Estimates, from a fitted model

# ML-estimated fundamental gap [eV]; ML-estimated bulk modulus B [GPa]; ML-estimated volume per atom [Å³]; ML-estimated thermal conductivity [W/(m K)]; ML-estimated zero-frequency dielectric constant
TiSn1.82Pb0.18O4: 1.67 58 15.41 1.67 100
Cu0.27Mg0.73O (P63mc): 2.17 148 9.53 9.8 10.5
Ca3Bi2TeO9 (P-3c1): 2.81 103 14.16 1.27 24.2
S0.5Te0.5: 1.38 17.0 27.7 1.91 18.6
Si0.3Ge0.7O2: 5.87 53 12.87 8.9 6.1
Cu3S3ZrO: 1.60 77 16.84 1.72 12.1
EuCu0.06Zn1.94Sb2: 0.51 45.0 26.3 2.15 19.8
Hg0.98Co0.02Cl: 3.19 18.7 27.3 0.53 13.1